Machine-learning estimates

- trigonal RaTa2O6 (P-31m), C at the O position (C_O): ML-r2SCAN with HSE06 band edges (remark: further charges may be stable) transition level above valence band (0/-1) 3.34 eV
- tetragonal ordered CaMgGe0.5Si0.5 (P4mm), Cr at the Mg position (Cr_Mg): ML-r2SCAN with HSE06 band edges (remark: further charges may be stable) transition level above valence band (0/-1) 0.16 eV
- monoclinic SrCa5HfGa6O17 (Cc), O self-interstitial (O_i): ML-HSE06 (remark: further charges may be stable) transition level above valence band (0/-1) 2.43 eV
- rhombohedral ZnTiO3 (R-3), Fe at the Zn position (Fe_Zn): ML-r2SCAN with HSE06 band edges (remark: further charges may be stable) transition level above valence band (0/-1) 4.18 eV
- monoclinic ordered BeS0.5Se0.5 (C2/m), N at the S position (N_S): ML-r2SCAN with HSE06 band edges (remark: further charges may be stable) transition level above valence band (0/-1) 0.27 eV
- tetragonal MgBeSi2N4 (I-4), vacant Mg site (Va_Mg): ML-HSE06 (remark: further charges may be stable) transition level above valence band (0/-1) 1.53 eV
- cubic Cu3NbTe4 (P-43m), H interstitial defect (H_i): ML-HSE06 (remark: further charges may be stable) transition level above valence band (0/-1) 0.86 eV
- monoclinic LiVO2(OH)2 (P21), Al at the H position (Al_H): ML-DD-RSH-CAM (remark: further charges may be stable) transition level above valence band (0/-1) 5.99 eV
- orthorhombic ordered Mg0.75Hg0.25O (Cmmm), Dy at the Hg position (Dy_Hg): ML-DD-RSH-CAM (remark: further charges may be stable; 4f levels left out) transition level above valence band (0/-1) 3.43 eV
- orthorhombic CdHf2O5 (Cmcm), Hf on the Cd site (Hf_Cd): ML-HSE06 (remark: further charges may be stable) transition level above valence band (0/-1) 4.76 eV
- tetragonal ordered Cd0.2Zn0.8Se (I-4m2), Li at the Zn position (Li_Zn): ML-HSE06 (remark: further charges may be stable) transition level above valence band (0/-1) 0.06 eV
- tetragonal SiSe2 (I-42d), Se on the Si site (Se_Si): ML-HSE06 (remark: further charges may be stable) transition level above valence band (0/-1) 1.92 eV
- SrMg3Cl8 (R-3m), Sr vacancy: ML-DD-RSH-CAM (remark: further charges may be stable) transition level above valence band (0/-1) 2.83 eV
- orthorhombic K2AgVS4 (Fddd), S on the K site (S_K): ML-DD-RSH-CAM (remark: further charges may be stable) transition level above valence band (0/-1) 1.40 eV
- SnGeTeSe (Pmc21), N on Se's site: ML-DD-RSH-CAM (remark: further charges may be stable) transition level above valence band (0/-1) 0.00 eV
- monoclinic Li3Ra2SbO6 (C2/m), Cl at the O position (Cl_O): ML-DD-RSH-CAM (remark: further charges may be stable) transition level above valence band (0/-1) 5.18 eV